Ba0.5Pb0.5Hf0.75Ti0.25O3/lanthanum scandate heterojunction, strained to KTaO3 (001) by an ML model of a dielectric-dependent hybrid with spin–orbit coupling (remark: this method failed a lab check) -> valence band lineup (Ba0.5Pb0.5Hf0.75Ti0.25O3 measured from LaScO3) 0.66 eV
lanthanum scandate/Sr0.5Pb0.5SnO3 heterojunction, strained to PbHf0.75Sn0.25O3 (001) by an ML model of a dielectric-dependent hybrid with spin–orbit coupling (remark: this method failed a lab check) -> valence band lineup (LaScO3 measured from Sr0.5Pb0.5SnO3) -0.40 eV
lead titanate/SrHf0.25Sn0.75O3 heterojunction, strained to KTaO3 (001) by an ML model of a dielectric-dependent hybrid with spin–orbit coupling (remark: this method failed a lab check) -> valence band lineup (PbTiO3 measured from SrHf0.25Sn0.75O3) 1.78 eV
silver antimonate/PbZr0.5Ge0.5O3 heterojunction, strained to LaGaO3 (001) by an ML model of a dielectric-dependent hybrid with spin–orbit coupling (remark: this method failed a lab check) -> valence band lineup (AgSbO3 measured from PbZr0.5Ge0.5O3) -0.25 eV
LaAl0.25Sc0.75O3/sodium antimonate heterojunction, strained to Sr0.5Pb0.5HfO3 (001) by an ML model of a dielectric-dependent hybrid with spin–orbit coupling (remark: this method failed a lab check) -> valence band lineup (LaAl0.25Sc0.75O3 measured from NaSbO3) 0.38 eV
β-Al0.75In0.5Ga0.75O3/β-Al0.25In0.25Ga1.5O3 on β-Al0.25Ga1.75O3(−201) by an ML model of a dielectric-dependent hybrid with spin–orbit coupling (remark: this method failed a lab check) -> valence band lineup (β-Al0.75In0.5Ga0.75O3 measured from β-Al0.25In0.25Ga1.5O3) 0.18 eV
strontium hafnate/sodium antimonate heterojunction, strained to K0.5Ag0.5NbO3 (001) by an ML model of a dielectric-dependent hybrid with spin–orbit coupling (remark: this method failed a lab check) -> valence band lineup (SrHfO3 measured from NaSbO3) 0.25 eV
YGa0.25Sc0.75O3/potassium tantalate heterojunction, strained to SrTiO3 (001) by an ML model of a dielectric-dependent hybrid with spin–orbit coupling (remark: this method failed a lab check) -> valence band lineup (YGa0.25Sc0.75O3 measured from KTaO3) 0.09 eV
BaTiO3/Ba0.5Sr0.5TiO3 on SrTiO3(001) by an ML model of a dielectric-dependent hybrid with spin–orbit coupling (remark: this method failed a lab check) -> valence band lineup (BaTiO3 measured from Ba0.5Sr0.5TiO3) 0.06 eV
K0.5Ag0.5TaO3/YGaO3 on SrTiO3(001) by an ML model of a dielectric-dependent hybrid with spin–orbit coupling (remark: this method failed a lab check) -> valence band lineup (K0.5Ag0.5TaO3 measured from YGaO3) 0.51 eV
NaTa0.75Sb0.25O3/NaSbO3 on LaAlO3(001) by an ML model of a dielectric-dependent hybrid with spin–orbit coupling (remark: this method failed a lab check) -> valence band lineup (NaTa0.75Sb0.25O3 measured from NaSbO3) 0.41 eV
K0.5Ag0.5NbO3/Ba0.5Pb0.5Sn0.25Ti0.75O3 heterojunction, strained to SrTiO3 (001) by an ML model of a dielectric-dependent hybrid with spin–orbit coupling (remark: this method failed a lab check) -> valence band lineup (K0.5Ag0.5NbO3 measured from Ba0.5Pb0.5Sn0.25Ti0.75O3) -0.30 eV
Y0.5Bi0.5ScO3/strontium hafnate heterojunction, strained to BaZrO3 (001) by an ML model of a dielectric-dependent hybrid with spin–orbit coupling (remark: this method failed a lab check) -> valence band lineup (Y0.5Bi0.5ScO3 measured from SrHfO3) 1.08 eV
strontium zirconate/KTa0.25Sb0.75O3 heterojunction, strained to LaScO3 (001) by an ML model of a dielectric-dependent hybrid with spin–orbit coupling (remark: this method failed a lab check) -> valence band lineup (SrZrO3 measured from KTa0.25Sb0.75O3) -0.12 eV
NaTa0.75Sb0.25O3/strontium stannate heterojunction, strained to AgTaO3 (001) by an ML model of a dielectric-dependent hybrid with spin–orbit coupling (remark: this method failed a lab check) -> valence band lineup (NaTa0.75Sb0.25O3 measured from SrSnO3) 0.23 eV
β-Ga2O3/β-AlGaO3 heterojunction, strained to β-Al1.5In0.25Ga0.25O3 (−201) by an ML model of a dielectric-dependent hybrid with spin–orbit coupling (remark: this method failed a lab check) -> valence band lineup (β-Ga2O3 measured from β-AlGaO3) 0.20 eV